Estimated by a model fitted to DFT

At the estimated r2SCAN+rVV10 level, Fd-3m NdPt2(100) on P63mc ZnO(10-10) (remark: this method failed a lab check: work of separation) shows a work of separation of 2.4 J/m². At the estimated r2SCAN+rVV10 level, orthorhombic TlAgTe (100) on orthorhombic AlGaN₂ (100) [wurtzite (11-20)] shows a work of separation of 0.7 J/m². At the estimated r2SCAN+rVV10 level, Fddd TiSi2(001) on P6/mmm MgB2(0001) shows a work of separation of 4.4 J/m². At the estimated r2SCAN+rVV10 level, hexagonal tungsten carbide (101̄0) on orthorhombic Pd₇Se₄ (010) shows a work of separation of 2.6 J/m². According to estimated r2SCAN+rVV10, trigonal praseodymium oxysulfide (0001) on cubic aluminum arsenide (110) has a work of separation of 0.9 J/m². According to estimated r2SCAN+rVV10, L12 trinickel silicide (110) on orthorhombic zirconium digermanide (010) has a work of separation of 3.9 J/m². According to estimated r2SCAN+rVV10, orthorhombic lanthanum indate (001) on cubic barium zirconate (110) has a work of separation of 2.9 J/m². At the estimated r2SCAN+rVV10 level, antifluorite dirhodium phosphide (111) on cubic LaPd₃ (111) shows a work of separation of 2.5 J/m². At the estimated r2SCAN+rVV10 level, bcc lithium (111) on cubic YZn (111) shows a work of separation of 1.8 J/m². According to estimated r2SCAN+rVV10, α2-Ti₃Al (0001) on orthorhombic Pd₂B (101) has a work of separation of 4.4 J/m². According to estimated r2SCAN+rVV10, hexagonal Pt₂B (0001) on bcc tungsten (110) has a work of separation of 5.4 J/m². At the estimated r2SCAN+rVV10 level, cubic Nb₃Pt (111) on hexagonal ruthenium (0001) shows a work of separation of 4.9 J/m².